Calculated results with some random noise added

With approximate r2SCAN, we obtain for migration of interstitial K in InGaZnO4 (P2/m) (ordered crystalline, charge +1) (remark: r2SCAN's barrier changed by -0.36 eV from the smaller supercell to the larger, so it may not be converged in the cell's size; In r2SCAN a form with the displaced host atom further from the guest, or the host further rearranged, lies up to 0.2 eV below the lowest compact form) a hopping barrier for long-range diffusion (along [0 1 0]) of 1.06 eV.
With approximate r2SCAN, we obtain for diffusing Ti interstitials [+4] in HfSiO4 (I41/amd) (zircon-type) (remark: r2SCAN's barrier changed by +0.55 eV from the smaller supercell to the larger, so it may not be converged in the cell's size) a migration barrier (along [0 0 1]) of 1.23 eV.
With approximate HSE06, we obtain for a vacancy on the Ca site next to a V_F vacancy in fluorite CaF2 a binding energy (positive if they attract) (v_Ca(-2) + v_F(+1) → v_Ca–v_F(-1)) of 1.21 eV.
With approximate HSE06, we obtain for a complex of Li substituting for Ga and Mn at a Ga site in wurtzite GaN a location of ε(-1/-2) above the valence band edge of 1.78 eV.
With approximate HSE06, we obtain for the Ge_Si-In_Si complex in diamond cubic Si (Fd-3m) a Fermi-level-dependent binding energy at mid-gap of -0.02 eV.
Calculations on F on O's site next to Y on Ge's site in α-quartz GeO2 (P3121) with approximate HSE06 (remark: the host may rearrange around F_O–Y_Ge(+2)) yield a (+2/+1) level measured from the valence band maximum of 0.64 eV.
With approximate HSE06, we obtain for S interstitial carrying total charge 0 in zinc-blende GaSb (remark: The final single points moved r2SCAN's barrier by -0.23 eV, so it depends on the k-points, or on which electronic state a run finds) a migration barrier (in all three dimensions) of 1.27 eV.
Calculations on a complex of the S-on-C substitution and B on the Si sublattice at nearest-neighbour separation in 4H-SiC with approximate HSE06 yield a complex binding energy, B_Si(-1) + S_C(+1) → B_Si–S_C(0) of 1.97 eV.
Calculations on the F_O-V_Zn pair in wurtzite ZnO with approximate HSE06 yield an energy released by the reaction F_O(+1) + v_Zn(-2) → F_O–v_Zn(-1) of 1.86 eV.
Calculations on substitutional N on the O site and Ca at a site normally held by Hf on neighbouring sites in monoclinic HfO2 (P21/c) with approximate HSE06 (remark: the host may rearrange around Ca_Hf–N_O(+4); Ca_Hf–N_O(+4) may not be converged; the host may rearrange around Ca_Hf(0)) yield a binding energy (positive if they attract) (Ca_Hf(0) + N_O(+4) → Ca_Hf–N_O(+4)) of 1.97 eV.
Calculations on the Cl_O substitutional defect adjacent to a vacancy on the Zr sublattice in monoclinic ZrO2 with approximate HSE06 (remark: Cl_O–v_Zr(0) can rearrange into a lower defect; the host may rearrange around Cl_O–v_Zr(0); Cl_O–v_Zr can rearrange into a lower defect; the host may rearrange around v_Zr(0); v_Zr can rearrange into a lower defect) yield a binding energy for all-neutral constituents of 5.18 eV.
With approximate HSE06, we obtain for the interstitial Cu atom [+1] in β-Ga2O3 an energy barrier for diffusion (excluding formation) (along [0 1 0]) of 0.14 eV.
With approximate HSE06, we obtain for the Y-on-Ti substitution adjacent to substitutional Y on the Ti site in anatase TiO2 a binding energy in the neutral charge state of -0.03 eV.
Calculations on Mg substituting for Hf in the first coordination shell of a single Mg atom replacing Hf in HfZrO4 (Pc) (an ordered alloy) with approximate HSE06 (remark: the host may rearrange around Mg_Hf–Mg_Hf(0); the host may rearrange around Mg_Hf(0)) yield an association energy for Mg_Hf(0) + Mg_Hf(0) → Mg_Hf–Mg_Hf(0) of 1.45 eV.
With approximate HSE06, we obtain for Si substituting for In beside Si on the Ga site in In0.5Ga0.5As, with In and Ga in alternate (001) planes (the real alloy is mostly random) (remark: Si_Ga–Si_In(+2) can rearrange into a lower defect) an energy released by the reaction Si_Ga(+1) + Si_In(+1) → Si_Ga–Si_In(+2) of -0.68 eV.
With approximate HSE06, we obtain for a nearest-neighbor pair of an O vacancy and a vacancy on the O site in bixbyite In2O3 a binding energy of the pair in charge state +4 of -1.2 eV.
Calculations on S migration by the vacancy mechanism in BN (F-43m) (zinc-blende, on N's site, paired with a vacancy of N, charge +2) with approximate r2SCAN yield a migration barrier (in all three dimensions) of 6.79 eV.
With approximate r2SCAN, we obtain for La on interstitial sites with charge +3 in MoS2 (P63/mmc) (bulk 2H) (remark: r2SCAN's barrier changed by -0.38 eV from the smaller supercell to the larger, so it may not be converged in the cell's size) a diffusion barrier (within the (0 0 1) plane) of 1.61 eV.
With approximate HSE06, we obtain for a vacancy of N next to interstitial H in wurtzite AlN (P63mc) a thermodynamic -1/-2 level above the valence band of 5.45 eV.
Calculations on interstitial Al with charge +1 in Cu2O (cuprite) with approximate r2SCAN (remark: The r2SCAN search in the smaller supercell gave a path whose top lies 0.6 eV above this path's highest saddle in that same cell; r2SCAN's barrier changed by +0.35 eV from the smaller supercell to the larger, so it may not be converged in the cell's size; In r2SCAN a form with the displaced host atom further from the guest, or the host further rearranged, lies up to 0.2 eV below the lowest compact form) yield a diffusion barrier (in all three dimensions) of 0.49 eV.
With approximate HSE06, we obtain for substitutional C on the O site paired with the Cu_i defect at nearest-neighbour distance in corundum (Al2O3) (remark: C_O–Cu_i(+8) may not be converged; C_O(+6) may not be converged; a level of C_O–Cu_i may be missing) a charge-conserving binding energy for C_O(+6) + Cu_i(+2) → C_O–Cu_i(+8) of -3.15 eV.
With approximate HSE06, we obtain for a nearest-neighbor pair of the N vacancy and Si at a N site in β-Si3N4 (remark: Si_N–v_N(-4) may not be converged; at or just beyond a band edge in HSE06) a location of ε(-3/-4) above the valence band edge of 5.86 eV.
Calculations on Mn migration by the interstitial mechanism in LaAlO3 (R-3c) (rhombohedral, charge +2, unpaired electrons: 3) with approximate r2SCAN yield a diffusion barrier (in all three dimensions) of 2.38 eV.
With approximate HSE06, we obtain for the Mg_Ti-H_i complex in tetragonal SrTiO3 (remark: sensitive to the host's soft mode; the perfect host can distort, which the reference lacks; the host may rearrange around Mg_Ti–H_i(+1); the host may rearrange around Mg_Ti(0)) an association energy for Mg_Ti(0) + H_i(+1) → Mg_Ti–H_i(+1) of 0.71 eV.
Calculations on Mg at a Ga site beside substitutional Ga on the As sublattice in zinc-blende GaAs with approximate HSE06 yield a E(+3/0) − E_VBM of -0.07 eV.
Calculations on B in interstitial configuration in TaC (rock-salt) with approximate r2SCAN yield a long-range migration barrier (in all three dimensions) of 1.42 eV.
Calculations on the 1NN complex of one P atom in place of a host Si atom with the B_Si substitutional defect in quartz (SiO2) (P3221) with approximate HSE06 (remark: the host may rearrange around B_Si–P_Si(-2)) yield a (0/-2) level measured from the valence band maximum of 6.43 eV.
With approximate HSE06, we obtain for the Si-on-La substitution immediately neighbouring the F-on-O substitution in A-La2O3 a E(+2/0) − E_VBM of 3.73 eV.
Calculations on Be on Al's site next to interstitial H in zinc-blende AlAs with approximate HSE06 yield a pair binding energy at total charge 0 of 1.12 eV.
With approximate HSE06, we obtain for the Sc_Ce-V_O complex in ceria (CeO2) (Fm-3m) (remark: a lower state of Sc_Ce–v_O(0) may be missing; a lower state of v_O(+1) may be missing) a defect-pair binding energy for Sc_Ce(-1) + v_O(+1) → Sc_Ce–v_O(0) of 0.11 eV.
With approximate HSE06, we obtain for the nearest-neighbour pair of Mg at a site normally held by C and one Al atom in place of a host C atom in cubic diamond (C) a 0/-1 thermodynamic level (from VBM) of 1.17 eV.
With approximate HSE06, we obtain for a nearest-neighbor pair of a V_Sn vacancy and Ta at a Sn site in rutile SnO2 (P42/mnm) (remark: Ta_Sn–v_Sn(+1) can rearrange into a lower defect; the host may rearrange around Ta_Sn–v_Sn(+1); the host may rearrange around Ta_Sn–v_Sn(0); Ta_Sn–v_Sn can rearrange into a lower defect) a position of the +1/0 level above the VBM of 1.11 eV.